At the ML-DFT (r2SCAN) level, tetragonal C7 Co1 Fe7 N1(112) in I4/mmm shows a γ_surf of 1.67 J/m^2.
At the ML-r2SCAN with HSE06 band edges level, Be-site Al in tetragonal Be1 N4 Si2 Zn1 in I4̄ (under the most favorable growth conditions for the defect) (remark: further charges may be stable) shows a ΔHf (EF = E_VBM + Eg/2) of -0.49 eV.
According to ML-DFT (r2SCAN), amorphous Ni₀.₈₅Co₀.₀₇B₀.₀₈ (remark: a learned potential made the glass) has a gravimetric density of 8.80 g/cm³.
At the ML-r2SCAN+rVV10 level, the Hg–Mg antisite pair in tetragonal ordered Mg₀.₅Hg₀.₅Te in I4̄2d (charge: 0) shows an energy required to interchange two atoms on nearby lattice sites of 0.05 eV.
According to ML-r2SCAN+rVV10, bilayer As₂PdS₆ (remark: this method failed a lab check) has a work of separation of 0.279 J/m^2.
At the ML-hybrid DFT (HSE06) level, the (213) surface of BaMg2P2 in I4/mmm (from the bulk band edges) shows an IP of 3.97 eV.
At the ML-r2SCAN+U and HSE06 level, Ac2CuO4 in P4/nmm shows a high-frequency dielectric constant of 4.56.
According to ML-DFT (r2SCAN), orthorhombic Al4 Au2 Mg1 Sr1 in Amm2 has a shear modulus G of 42.7 GPa.
At the ML-DFT (r2SCAN) level, Pt5GeSn in P4/mmm shows an intraband plasma frequency of 2.76 eV.
According to ML-r2SCAN and r2SCAN+rVV10, monoclinic Nb2 O6 Sn1 in C2/m has a static relative permittivity of 55.7.
At the ML-r2SCAN+rVV10 with HSE06 band edges level, As on Te's site in Ag2CdGeTe2S2 in C2 (in the growth that favours it most) (remark: further charges may be stable) shows a ΔHf (EF = E_VBM + Eg/2) of 0.81 eV.
At the ML-RPBE level, the (100) surface of YNi3Ge2 in C2/m shows a DFT (RPBE) adsorption energy for Cl* of -1.91 eV.
According to ML-r2SCAN+rVV10, hexagonal In3 N3 Sc1 Y12 in P6̄2c has a shear modulus G of 49 GPa.
At the ML-DFT (r2SCAN) level, Bi2Mg8Te5 in P3m1 shows a r2SCAN electronic dielectric constant of 6.97.
According to ML-r2SCAN+rVV10 with HSE06 band edges, a film of ScAlN₂(100) [wurtzite (11-20)] on AlSb(111)B, coincidence cell 2 has a valence band step from AlSb to ScAlN₂ of -1.56 eV.
According to ML-r2SCAN+rVV10, amorphous Mg₀.₂₇Ge₀.₀₅Se₀.₆₈ (remark: a learned potential made the glass) has a Young's modulus (Y) of 28.2 GPa.